Machine-learning estimates, not calculations

At the ML-HSE06 level, the nearest-neighbour configuration of a vacant Hf site and Lu occupying one Hf site in monoclinic HfO2 (remark: shallow levels aren't counted) shows a position of the 0/-1 level above the VBM of 1.1 eV.
According to estimated HSE06, the nearest-neighbour configuration of substitutional F on the O site and the B_Zr substitutional defect in monoclinic ZrO2 (remark: shallow levels aren't counted) has a ε(+1/0) above the valence band maximum of 0.77 eV.
According to ML-predicted HSE06, a single O atom replacing C paired with the Ni interstitial at nearest-neighbour distance in 3C-SiC (remark: shallow levels aren't counted) has a +2/+1 thermodynamic level (from VBM) of 1.56 eV.